Estimated by a model fitted to DFT

crystal & theory & remark & result \\
\hline
LiCl(100) (Fm3̄m) with a CoAl(110) (Pm3̄m) overlayer & ML-r2SCAN+rVV10 & this method failed a lab check: work of separation & interface separation energy 0.25 J/m2 \\
Au₂O₃(100) (Fdd2) with a Gd₃BiO₃(001) (C2/m) overlayer & ML-r2SCAN+rVV10 & - & interface separation energy 4.52 J/m2 \\
P-421c Pd4Se(100) on P63/mmc Hf(0001) & ML-r2SCAN+rVV10 & - & interface separation energy 5.04 J/m2 \\
Cr₂O₃(011̄2) (R3̄c) with a SiS₂(100) (Ibam) overlayer & ML-r2SCAN+rVV10 & - & interface separation energy 0.3 J/m2 \\
VP(101̄0) (P6₃/mmc) with a TiSe(101̄0) (P6₃/mmc) overlayer & ML-r2SCAN+rVV10 & - & interface separation energy 1.55 J/m2 \\
Pt3Sn(111) on LiGaO2(010) (β-NaFeO2 structure) & ML-r2SCAN+rVV10 & this method failed a lab check: a work of adhesion's change between two substrates & work of interfacial separation per unit area 1.41 J/m2 \\
Ir(001)/Ca-terminated orthorhombic perovskite-type CaSnO₃(010) interface & ML-r2SCAN+rVV10 & this method failed a lab check: a work of adhesion's change between two substrates & work of interfacial separation per unit area 1.37 J/m2 \\
Al₃Sc(111)/ZrO₂(210) (polar orthorhombic hafnia type) interface & ML-r2SCAN+rVV10 & this method failed a lab check: a work of adhesion's change between two substrates & work of interfacial separation per unit area 1.42 J/m2 \\